Formula	Space group	Method	Result
SnSb4Se7	P-3m1	ML-HSE06+D3	estimated band-gap energy 0.25 eV
bromine in copper at 850 K	-	ML-r2SCAN	grain boundary segregation free energy -1.10 eV